Estimated by a model fitted to DFT

Q: What does surrogate r2SCAN+rVV10 give for orthorhombic dimolybdenum carbide (111) with a tetragonal molybdenum disilicide (001) overlayer?
A: The work of interfacial separation is 4.2 J/m^2.

Task: estimate the surrogate r2SCAN+rVV10 result for NaCl-type potassium iodide (100) with a cubic lanthanum (100) overlayer (remark: this method failed a lab check: work of separation).
Answer: work of interfacial separation 0.4 J/m^2

Task: estimate the surrogate r2SCAN+rVV10 result for orthorhombic aluminum titanate (010) with an orthorhombic Zr<sub>2</sub>Se (110) overlayer (remark: this method failed a lab check: work of separation).
Answer: work of interfacial separation 2.1 J/m^2

Task: estimate the surrogate r2SCAN+rVV10 result for cubic cadmium sulfide (110) with a M-LiTa<sub>3</sub>O<sub>8</sub> (110) overlayer.
Answer: work of interfacial separation 0.3 J/m^2

Task: estimate the surrogate r2SCAN+rVV10 result for P-4m2 AlInAs2(100) [zincblende (110)] on I-42m Cu2ZnSiTe4(001).
Answer: work of interfacial separation 0.5 J/m^2

Task: estimate the surrogate r2SCAN+rVV10 result for orthorhombic SrCaGe (001) with a tetragonal tantalum arsenide (103) overlayer (remark: this method failed a lab check: work of separation).
Answer: work of interfacial separation 1.5 J/m^2

Task: estimate the surrogate r2SCAN+rVV10 result for cubic BaMoO<sub>3</sub> (100) with a CuAu-type NbIr (101) overlayer.
Answer: work of interfacial separation 3.2 J/m^2

Task: estimate the surrogate r2SCAN+rVV10 result for P4/nmm ThOS(001) on P-4m2 AlInP2(100) [zincblende (110)].
Answer: work of interfacial separation 0.8 J/m^2

Q: What does surrogate r2SCAN+rVV10 give for body-centered cubic vanadium (110) with a cubic LaMg<sub>2</sub> (111) overlayer?
A: The work of interfacial separation is 2.7 J/m^2.

Q: What does surrogate r2SCAN+rVV10 give for cubic LuPd (100) with a hexagonal titanium (10-10) overlayer?
A: The work of interfacial separation is 3.6 J/m^2.

Q: What does surrogate r2SCAN+rVV10 give for bismuth (0001) deposited on lanthanum gallate (100) (orthorhombic perovskite structure) (remark: this method failed a lab check: a work of adhesion's change between two substrates)?
A: The work of separation (WoS) is 0.5 J/m^2.

Q: What does surrogate r2SCAN+rVV10 give for hexagonal barium nickelate (10-10) with a rhombohedral molybdenum disulfide (0001) overlayer?
A: The work of interfacial separation is 0.4 J/m^2.

Q: What does surrogate r2SCAN+rVV10 give for cubic ScPtSb (110) with an orthorhombic molybdenum trioxide (100) overlayer?
A: The work of interfacial separation is 1.4 J/m^2.

Task: estimate the surrogate r2SCAN+rVV10 result for hexagonal cobalt (0001) with a tetragonal ditantalum silicide (112) overlayer.
Answer: work of interfacial separation 4.6 J/m^2

Q: What does surrogate r2SCAN+rVV10 give for hexagonal beryllium (0001) with a tetragonal Ta<sub>2</sub>Se (001) overlayer?
A: The work of interfacial separation is 0.5 J/m^2.

Task: estimate the surrogate r2SCAN+rVV10 result for monoclinic bismuth dioxide (100) with a cubic Co<sub>2</sub>MnSi (110) overlayer (remark: this method failed a lab check: work of separation).
Answer: work of interfacial separation 1 J/m^2